Surrogate-model predictions

According to ML-estimated r2SCAN+rVV10, P6/mmm SrPd5(0001) on Pm-3m KMgF3(100) (remark: this method failed a lab check: work of separation) has a work of separation of 0.65 J m-2.
According to ML-estimated r2SCAN+rVV10, orthorhombic Cu3Sn (001)/tetragonal TiSb2 (101) has a work of separation of 1.41 J m-2.
At the ML-estimated r2SCAN+rVV10 level, cubic GaAs (110)/γ-AgI (110) shows a work of separation of 0.39 J m-2.
At the ML-estimated r2SCAN+rVV10 level, I4/mmm In(101) on P-6m2 NbN(10-11) shows a work of separation of 2.6 J m-2.
According to ML-estimated r2SCAN+rVV10, cubic HfC (100)/trigonal SnS2 (0001) (remark: this method failed a lab check: work of separation) has a work of separation of 0.82 J m-2.
At the ML-estimated r2SCAN+rVV10 level, B2 HoMg (110)/CsCl-type YbIn (110) shows a work of separation of 2.14 J m-2.
At the ML-estimated r2SCAN+rVV10 level, F-43m NiMnSb(111) on Pm-3m FeNi3(100) shows a work of separation of 4.06 J m-2.
At the ML-estimated r2SCAN+rVV10 level, MAX-phase Ti2GaN (0001)/tetragonal HfO2 (001) (remark: this method failed a lab check: work of separation) shows a work of separation of 3.18 J m-2.
At the ML-estimated r2SCAN+rVV10 level, Fm-3m K2PtCl6(110) on R-3m Ba3As2O8(01-12) shows a work of separation of 0.27 J m-2.
According to ML-estimated r2SCAN+rVV10, Cmcm LaRh(111) on Pnma SnSe(100) (remark: this method failed a lab check: work of separation) has a work of separation of 1.37 J m-2.
At the ML-estimated r2SCAN+rVV10 level, Heusler Co2FeSi (110)/perovskite YScO3 (100) (remark: this method failed a lab check: work of separation) shows a work of separation of 2.01 J m-2.
At the ML-estimated r2SCAN+rVV10 level, hexagonal Ti (10-10)/cubic SrSe (100) (remark: this method failed a lab check: work of separation) shows a work of separation of 1.58 J m-2.
According to ML-estimated r2SCAN+rVV10, P63/mmc Re(0001) on Pbam Ti9Se2(010) has a work of separation of 3.19 J m-2.
At the ML-estimated r2SCAN+rVV10 level, Fm-3m ScB12(111) on P21 Te2O5(001) (remark: this method failed a lab check: work of separation) shows a work of separation of 3.19 J m-2.
According to ML-estimated r2SCAN+rVV10, hexagonal WB2 (0001)/C15 HfMo2 (110) has a work of separation of 5.09 J m-2.
At the ML-estimated r2SCAN+rVV10 level, cubic TiIr3 (100)/tetragonal CuAlS2 (110) (remark: this method failed a lab check: work of separation) shows a work of separation of 2.33 J m-2.